Surrogate-model predictions for materials that may not exist (not simulated directly)

[ML-r²SCAN] MgAlO(BO3) (space group P21/c): valence-band separation Ev1 − Ev2 = 0.003 eV